Estimated by a model fitted to DFT

With ML-estimated r2SCAN+rVV10, we obtain for cubic PaN(100) deposited on cubic ZrRh<sub>3</sub>(100) a work of separation of 4.52 J/m2.

With ML-estimated r2SCAN+rVV10, we obtain for tetragonal Nb<sub>5</sub>Ge<sub>3</sub>(211) deposited on orthorhombic MoGe<sub>2</sub>(101) a work of separation of 3.12 J/m2.

With ML-estimated r2SCAN+rVV10, we obtain for tetragonal TiH<sub>2</sub>(101) deposited on tetragonal Zr<sub>3</sub>Te(100) a work of separation of 2 J/m2.

With ML-estimated r2SCAN+rVV10, we obtain for Rh(001) on top of Li<sub>2</sub>O(111) (remark: this method failed a lab check: a work of adhesion's change between two substrates) a work of separation of 1.05 J/m2.

With ML-estimated r2SCAN+rVV10, we obtain for tetragonal La<sub>2</sub>BiO<sub>2</sub>(103) deposited on hexagonal Ru(10-11) a work of separation of 2.35 J/m2.

With ML-estimated r2SCAN+rVV10, we obtain for cubic RhSi(100) deposited on cubic Ni<sub>3</sub>Si(110) a work of separation of 4.11 J/m2.

Calculations on rhombohedral La<sub>4</sub>Ti<sub>3</sub>O<sub>12</sub>(01-12) deposited on orthorhombic PdF<sub>4</sub>(100) with ML-estimated r2SCAN+rVV10 yield a work of separation of 2.05 J/m2.

Calculations on Pm-3n Mo3Ge(111) on Pm-3m YPt3(111) with ML-estimated r2SCAN+rVV10 yield a work of separation of 3.71 J/m2.

Calculations on I4/mmm TiAl3(112) on P63/mmc CuAlO2(11-20) with ML-estimated r2SCAN+rVV10 (remark: this method failed a lab check: work of separation) yield a work of separation of 1.41 J/m2.

With ML-estimated r2SCAN+rVV10, we obtain for hexagonal Zr<sub>5</sub>Si<sub>3</sub>(10-11) deposited on rhombohedral Ba<sub>3</sub>V<sub>2</sub>O<sub>8</sub>(01-12) (remark: this method failed a lab check: work of separation) a work of separation of 1.39 J/m2.

Calculations on Ce(111) on top of rutile-structured TiO<sub>2</sub>(110) with ML-estimated r2SCAN+rVV10 (remark: this method failed a lab check: a work of adhesion's change between two substrates) yield a work of separation of 2.78 J/m2.

With ML-estimated r2SCAN+rVV10, we obtain for Pt<sub>3</sub>Sn(111) on top of V-terminated V<sub>3</sub>Si(001) (remark: this method has passed no lab check, and failed one on pairs that react) a work of separation of 4.1 J/m2.